{"formula": "Hg3PSe4I", "sg": "P63mc, hexagonal", "xc": "ML-r²SCAN+rVV10", "mean electron mass [m_e]": 0.256}
{"formula": "SrV2O6", "sg": "Pnma, orthorhombic", "xc": "ML-r²SCAN", "mean electron mass [m_e]": 6.2}